Output of a DFT surrogate for known or invented materials

formula, space group, system, theory, remark, result
Ba3 Ca1 Ir2, P4mm, -, ML-r2SCAN, -, plasma energy 2.18 eV
Ni2 Zr1, I4/mmm, -, ML-PBEsol + spin-orbit coupling, -, electrical resistivity at 300 K 22.5 μΩ cm
F8 Hf1 Mn2, C2/m, -, ML-r²SCAN+U, without LO-TO splitting, ω_max(Γ) 600 cm^-1
Ca3 Mg1 P6 Pa2, Pnna, -, ML-r2SCAN, -, B0 72 GPa
Ir, Fm-3m, dilute Ge solute, ML-r2SCAN, -, solution enthalpy referenced to the pure solute element 0.46 eV
ScPt on AlGaSb2(001), -, -, ML-r²SCAN with HSE06 band edges, this method failed a lab check, φBn 0.33 eV
Ge3 Mg9 Y1, C2/m, -, ML-r2SCAN, -, plasma energy 4.09 eV
Al28 Ba1 Sn4 Sr7, Cmmm, -, ML-r2SCAN, -, B0 54 GPa
"junction between β-AlGaO3 and β-(AlxIn1−x)2O3 (x = 0.75), strained to β-Al1.5Ga0.5O3 (001)", -, -, an ML model of a dielectric-dependent hybrid + spin-orbit coupling, this method failed a lab check, ΔEv (β-AlGaO3 relative to β-Al1.5In0.5O3) 0.00 eV
"junction between SrSnxTi1−xO3 (x = 0.75) and KNbO3, strained to KTaO3 (001)", -, -, an ML model of a dielectric-dependent hybrid + spin-orbit coupling, this method failed a lab check, ΔEv (SrSn0.75Ti0.25O3 relative to KNbO3) -0.43 eV
As5 Nb8, R-3m, "niobium diffusion via vacancies, path: the easiest", ML-r²SCAN on a learned potential's paths, -, migration barrier Em 2.28 eV
O5 Tm2 Zr1(210) slab, Pnma, -, ML-RPBE, -, Ead of H using RPBE 1.14 eV
InAs/In0.625Al0.3125Ga0.0625P on GaAs(001), -, -, ML-HSE06 + spin-orbit coupling, this method failed a lab check, ΔEc (In0.625Al0.3125Ga0.0625P relative to InAs) 0.91 eV
"F-43m GaN(110) on Pn-3m SiC2N4(110), fit 4", -, -, ML-r²SCAN+rVV10 with HSE06 band edges, -, ΔEv (GaN relative to SiC2N4) 0.62 eV
melt-quenched amorphous (La2O3)0.242(Al2O3)0.218(HfO2)0.387(Y2O3)0.153, -, -, ML-r²SCAN+rVV10, a learned potential made the glass, Young's modulus E 109 GPa
C3 Ga2 N4 Sn3, P4/n, -, ML-LDA, -, B0 45.6 GPa
As2 Ga1 Na1 Sn1(11-20) slab, R3m, -, ML-r²SCAN+rVV10, -, ionization potential (IP) 4.31 eV
BaLa2O4, Pnma, (001) surface, ML-r²SCAN+rVV10, -, surface energy per unit area 0.89 J/m²
Pd2Ga on AlN(000-1), -, -, ML-r²SCAN with HSE06 band edges, this method failed a lab check, φBn 3.65 eV
"cubic Mg2Sn(110) grown on hexagonal Na3As(0001), coincidence cell 2", -, -, ML-r²SCAN+rVV10 with HSE06 band edges, -, ΔEv (Mg2Sn relative to Na3As) 0.99 eV
cubic ZnSe(110) grown on monoclinic ZnWO4(110), -, -, ML-r²SCAN+rVV10 with HSE06 band edges, -, ΔEv (ZnSe relative to ZnWO4) 2.72 eV
Bi12 Ir1 O24 Y3, Pnma, "yttrium on the bismuth site, at the defect's most favorable μ limit", ML-r²SCAN with HSE06 band edges, further charges may be stable, midgap formation energy 0.31 eV
Sr21Si2O5, Fd-3m, -, ML-r2SCAN, -, estimated electronic band gap 0.00 eV
Ag2 Ca1 Ge1 S4, I222, -, ML-HSE06, -, estimated electronic band gap 1.15 eV
CrPt12Sn3, P4/mmm, -, ML-r2SCAN, -, plasma energy 2.56 eV
NaSrSb, Cmce, at 300 K, ML-r²SCAN+rVV10, -, lattice thermal conductivity κl in the absence of isotopic disorder 1.72 W/mK
"junction between InxGa1−xAs (x = 0.4375) and In0.625Al0.375As0.4375P0.5625, strained to In0.625Al0.375As (110)", -, -, ML-HSE06 + spin-orbit coupling, this method failed a lab check, ΔEv (In0.4375Ga0.5625As relative to In0.625Al0.375As0.4375P0.5625) 0.39 eV
β-In2S3(001) deposited on monoclinic BiVO4(010), -, -, ML-r²SCAN+rVV10, this method failed a lab check, work of separation W_sep 0.70 J/m²
Pt7Si, Fm-3m, (110) surface, ML-r2SCAN, -, surface energy per unit area 1.68 J/m²
Ga8Si, I4/mmm, -, ML-PBEsol, -, ΔEf 0.12 eV atom⁻¹
Au2 Ge1 Hf1, Cmcm, -, ML-r2SCAN, -, ΔEf -0.34 eV atom⁻¹
"cubic LaSn3(110) deposited on cubic CaS(100), coincidence cell 2", -, -, ML-r²SCAN+rVV10, this method failed a lab check, work of separation W_sep 0.63 J/m²